Within ML-r2SCAN+U, CoFe(AsO4)2 (Cmc21) is found to have a hole density-of-states effective mass of 6 mₑ.